Rough figures, taken from calculations and perturbed at random

rutile GeO₂ (space group P4₂/mnm, No. 136), Ge-site As next to an O monovacancy | approximate HSE06 hybrid DFT | E_bind for As_Ge• + V_O× -> (As_Ge-V_O)• (positive if bound) 1.62 eV
m-ZrO₂, interstitial H atom next to an interstitial H atom | approximate HSE06 hybrid DFT | E_bind for Hᵢ′ + Hᵢ′ -> (Hᵢ-Hᵢ)′′ (positive if bound) 0.11 eV
wurtzite ZnO (space group P6₃mc, No. 186), Zn-site Cu next to Zn-site Na | approximate HSE06 hybrid DFT (remark: a level of Na_Zn may be missing) | E_bind for neutral pair from neutral constituents (positive if bound) 0.55 eV
alpha-Al₂O₃ (space group R3̄c, No. 167), O-site C next to O-site N | approximate HSE06 hybrid DFT | E_bind for Fermi level at the conduction band minimum (positive if bound) -0.07 eV
3C-SiC (space group F4̄3m, No. 216), Si-site Al next to a C-on-Si antisite | approximate HSE06 hybrid DFT (remark: Al_Si(0) may not be converged) | E_bind for Fermi level at the valence band maximum (positive if bound) 0.08 eV
zinc-blende AlAs, As-site C next to an As monovacancy | approximate HSE06 hybrid DFT | E_bind for Fermi level at the valence band maximum (positive if bound) 0.71 eV
cubic diamond (C), substitutional As next to substitutional S | approximate HSE06 hybrid DFT (remark: As_C–S_C(0) has rearranged away from the named sites; the host may rearrange around As_C–S_C(0)) | E_bind for neutral pair from neutral constituents (positive if bound) 2.74 eV
monoclinic HfO₂, Hf-site Mg next to Hf-site Mg | approximate HSE06 hybrid DFT | E_bind for Mg_Hf′′ + Mg_Hf× -> (Mg_Hf-Mg_Hf)′′ (positive if bound) 0.63 eV